Approximate values: calculated results with some random noise added.

Q: What is the approximate r2SCAN meta-GGA impurity segregation energy (interface minus bulk In0.5Ga0.5P) for substitutional C on the As or P site at the In0.5Ga0.5P/GaAs(001) heterointerface (1.56×10¹⁴ cm⁻²)? A: -0.12 eV.
Result for Be in place of Ge or Si at the interface of Si0.5Ge0.5 on Si(001) (1.69×10¹⁴ per cm²) (remark: the alloy is an ordered stand-in), approximate r2SCAN meta-GGA level, impurity segregation energy (interface minus bulk Si0.5Ge0.5): about 0.08 eV.
Here the impurity segregation energy (interface minus bulk Si0.25Ge0.75) for interstitial Li at the Ge/Si0.25Ge0.75(001) interface (1.59×10¹⁴ cm⁻²) (remark: the alloy is an ordered stand-in) is given by approximate HSE06 hybrid DFT as 0.1 eV.
Applied to substitutional In on the Al or Ga site at the Al0.25Ga0.75N/GaN(0001) heterointerface (2.85×10¹⁴ cm⁻²), approximate HSE06 hybrid DFT gives the impurity segregation energy (interface minus bulk Al0.25Ga0.75N) as about 0.0 eV.
Q: What is the approximate r2SCAN meta-GGA impurity segregation energy (interface minus bulk Al0.25Ga0.75As) for Cu_i at the Al0.25Ga0.75As/GaAs(001) heterointerface (0.78×10¹⁴ cm⁻²)? A: about 0.03 eV.
In this work, the segregation energy relative to bulk silicon for a substitutional Ga impurity (Ge or Si site) at the Ge-on-Si(001) interface (1.69×10¹⁴ cm⁻²) at the approximate HSE06 hybrid DFT level is -0.6 eV.
The approximate r2SCAN meta-GGA number for the impurity segregation energy (interface minus bulk GaN) of arsenic substituted for nitrogen at the interface of In0.25Ga0.75N grown on GaN(0001) (2.85×10¹⁴ cm⁻²) is about -0.5 eV.
The entry for S in place of As at the interface of Al0.5Ga0.5As on GaAs(001) (1.56×10¹⁴ per cm²) records the approximate r2SCAN meta-GGA impurity segregation energy (interface minus bulk Al0.5Ga0.5As) as 0.1 eV.
Question: For the GaAs/Ge(110) interface containing Na interstitials (1.46×10¹⁴ cm⁻²), what is the segregation energy relative to bulk germanium in approximate HSE06 hybrid DFT? Answer: -0.16 eV.
Approximate r2SCAN meta-GGA predicts the impurity segregation energy (interface minus bulk InP) for F_i at the In0.5Ga0.5As/InP(001) heterointerface (0.72×10¹⁴ cm⁻²) to be -0.12 eV.
